# ML estimates for materials that may not exist (not calculations)

Calculations on Pm-3m YPt3(100) on P42/mnm MgF2(110) with ML-r²SCAN+rVV10 with HSE06 band edges (remark: this method failed a lab check) yield an electron injection barrier of 2.72 eV.